Machine-learning estimates, not calculations

* wurtzite AlN (P63mc), chlorine on the nitrogen site next to interstitial oxygen: surrogate HSE06 Fermi-level-dependent binding energy at mid-gap 2.21 eV